ML-r²SCAN predicts that ZrGa2Al2Ti5C10 (P3m1) has a predicted energy band gap of 0.00 eV. ML-r²SCAN gives the (310) surface of Hf4TaN5 (I4/m) a WF of 2.29 eV. ML-r²SCAN gives La₂₄Al₉Co₇Ge₂₉ (P3̄1m) a ΔHf of -0.78 eV/atom. ML-r²SCAN+rVV10 with HSE06 band edges gives tetragonal trinickel phosphide (110)/zinc-blende aluminum antimonide (100) (remark: this method failed a lab check) a Schottky barrier height for electrons of 1.11 eV. ML-r²SCAN predicts that a neutral N vacancy in Sc12Si24N43 (Cmm2) (N-rich) has a ΔEf of 2.94 eV. ML-r²SCAN+rVV10 gives a hexagonal titanium(0001)/cubic strontium titanate (100) stack (remark: this method failed a lab check) a work of separation per unit area of 3.21 J m⁻². ML-r²SCAN+rVV10 predicts that CaSb2F8 (C2/m) (remark: without LO-TO splitting) has a highest Γ-point phonon frequency of 549 1/cm. ML-r²SCAN+rVV10 predicts that a silica(001) [P4₁2₁2]/β-WP₂(010) stack (remark: this method failed a lab check) has a work of separation per unit area of 1.42 J m⁻². ML-r²SCAN gives the (001) surface plane of Ca₃Ag₃Ga₈ (Immm) a surface energy of 0.97 J m⁻². ML-r²SCAN with HSE06 band edges gives F on O's site in Li2PdO2 (Immm) (remark: further charges may be stable) a (+/0) defect level above the top of the valence band of 1.72 eV. ML-r²SCAN+rVV10 with HSE06 band edges predicts that tetragonal trinickel phosphide (110)/perovskite yttrium scandate (100) (remark: this method failed a lab check) has a Schottky barrier height for electrons of 2.96 eV. ML-r²SCAN+rVV10 with HSE06 band edges predicts that cubic lead selenide (111) covered by trigonal CaMg₂As₂(0001) has a VBM of CaMg₂As₂ relative to PbSe of 0.13 eV.